Surrogate-model predictions

Nb3Te(110) on a K(110) substrate by ML-r2SCAN+rVV10 -> work per unit area to separate the interface into two free surfaces 0.86 J/m²
P63/mmc WSe2(0001) on C2/c CaGa4O7(20-1) by ML-r2SCAN+rVV10 -> work per unit area to separate the interface into two free surfaces 0.32 J/m²
PrHg(100) on a Cu3TaS4(100) substrate by ML-r2SCAN+rVV10 (remark: this method failed a lab check: work of separation) -> work per unit area to separate the interface into two free surfaces 2.16 J/m²
Pnma FeB(210) on Fm-3m Th(100) by ML-r2SCAN+rVV10 -> work per unit area to separate the interface into two free surfaces 3.21 J/m²
Bi2MoO6(120) on a TlBr(110) substrate by ML-r2SCAN+rVV10 -> work per unit area to separate the interface into two free surfaces 0.39 J/m²
Ni(110) on a NiSi(111) substrate by ML-r2SCAN+rVV10 -> work per unit area to separate the interface into two free surfaces 4.72 J/m²
P-3m1 SiTe2(0001) on Im-3m Ta(110) by ML-r2SCAN+rVV10 -> work per unit area to separate the interface into two free surfaces 2.94 J/m²
P63/mmc Ti2GaN(0001) on R-3m Y2C(0001) by ML-r2SCAN+rVV10 -> work per unit area to separate the interface into two free surfaces 2.98 J/m²
TbAs(100) on a Nd2O2Se(01-11) substrate by ML-r2SCAN+rVV10 (remark: this method failed a lab check: work of separation) -> work per unit area to separate the interface into two free surfaces 0.96 J/m²
PdSi(011) (MnP type)/Zr(0001) interface by ML-r2SCAN+rVV10 (remark: this method has passed no lab check, and failed one on pairs that react) -> reversible work per unit area to separate the interface into two free surfaces 3.76 J/m²
CoAl(111) on a Zr5Te6(10-10) substrate by ML-r2SCAN+rVV10 -> work per unit area to separate the interface into two free surfaces 3.34 J/m²
Pnnm Ti2Se(100) on Pm-3m Ca3BiN(110) by ML-r2SCAN+rVV10 (remark: this method failed a lab check: work of separation) -> work per unit area to separate the interface into two free surfaces 1.1 J/m²